## F6HgRbRh (space group P312)
ML-r2SCAN + spin-orbit coupling results
valence-band spin splitting: 53.08 meV

## F3NaTl (space group R3)
ML-r2SCAN + spin-orbit coupling results
valence-band spin splitting: 2.87 meV

## AcITe (space group Pmmn)
ML-r2SCAN + spin-orbit coupling results
valence-band spin splitting: 0.00 meV

## AsBa3Ca3Sb3 (space group P4/n)
ML-r2SCAN + spin-orbit coupling results
valence-band spin splitting: 0.00 meV